Surrogate-model predictions

L12 Ni$_3$Si(110)/delafossite PtCoO$_2$(11$\bar{2}$0) by ML-r2SCAN+rVV10 → work of separation 3.1 J/m²
Pm-3n Nb3Sn(100) on I4/m Hf5Te4(110) by ML-r2SCAN+rVV10 → work of separation 1.83 J/m²
orthorhombic V$_6$Si$_5$(011)/CrB-type TaB(010) by ML-r2SCAN+rVV10 → work of separation 4.75 J/m²
hcp Lu(0001)/orthorhombic TiSi(110) by ML-r2SCAN+rVV10 → work of separation 2.86 J/m²
Cmc21 MoP2(111) on P-3m1 PtSe2(0001) by ML-r2SCAN+rVV10 → work of separation 0.59 J/m²
cubic ScPtSb(110)/tetragonal CuAlS$_2$(110) by ML-r2SCAN+rVV10 → work of separation 1 J/m²
Fm-3m Au(100) on P63/mmc WSe2(0001) by ML-r2SCAN+rVV10 (remark: this method failed a lab check: work of separation) → work of separation 0.79 J/m²
F-43m GaSb(110) on F-43m GaN(110) by ML-r2SCAN+rVV10 → work of separation 1.31 J/m²
P4/mmm TiAl(101) on Pm-3n Nb3Sn(111) by ML-r2SCAN+rVV10 → work of separation 3.35 J/m²
orthorhombic Ir$_2$Si(001)/AlB2-type YSi$_2$(10$\bar{1}$0) by ML-r2SCAN+rVV10 → work of separation 4.01 J/m²
RuAl(110) on CaO(001) (rock salt structure) by ML-r2SCAN+rVV10 (remark: this method failed a lab check: a work of adhesion's change between two substrates) → work of separation 1.06 J/m²
monoclinic Ga$_4$GeO$_8$(20$\bar{1}$)/hexagonal MoSe$_2$(0001) by ML-r2SCAN+rVV10 → work of separation 0.32 J/m²
Pm-3m YPt3(110) on I-4 ZnGa2Te4(100) by ML-r2SCAN+rVV10 (remark: this method failed a lab check: work of separation) → work of separation 2.11 J/m²
rock-salt HgPo(100)/tetragonal Cu$_2$ZnSiTe$_4$(001) by ML-r2SCAN+rVV10 (remark: this method failed a lab check: work of separation) → work of separation 0.61 J/m²
tetragonal AgTcO$_4$(101)/orthorhombic Na$_3$AgO$_2$(011) by ML-r2SCAN+rVV10 → work of separation 0.94 J/m²
fcc Au(100)/Heusler Co$_2$MnSn(110) by ML-r2SCAN+rVV10 → work of separation 2.81 J/m²
orthorhombic Ca$_3$SiO(001)/cubic Ge(110) by ML-r2SCAN+rVV10 → work of separation 1.79 J/m²
orthorhombic BaZnF$_4$(110)/rhombohedral RbTbSe$_2$(0001) by ML-r2SCAN+rVV10 → work of separation 0.54 J/m²
InSe(0001) [P$\bar{6}$m2]/tetragonal Sr$_4$P$_2$O(001) by ML-r2SCAN+rVV10 → work of separation 0.45 J/m²
Td-TaIrTe$_4$(001)/cubic Nb$_3$Ge(111) by ML-r2SCAN+rVV10 → work of separation 1.75 J/m²
tetragonal Nb$_4$N$_5$(100)/tetragonal Nb$_5$Te$_4$(100) by ML-r2SCAN+rVV10 → work of separation 0.63 J/m²
tetragonal Zr$_9$S$_2$(001)/cubic NbO(100) by ML-r2SCAN+rVV10 → work of separation 3.65 J/m²
rhombohedral HgIn(10$\bar{1}$4)/trigonal SrZn$_2$P$_2$(0001) by ML-r2SCAN+rVV10 (remark: this method failed a lab check: work of separation) → work of separation 0.87 J/m²
orthorhombic ScGe(001)/hexagonal GaN(10$\bar{1}$0) by ML-r2SCAN+rVV10 (remark: this method failed a lab check: work of separation) → work of separation 2.07 J/m²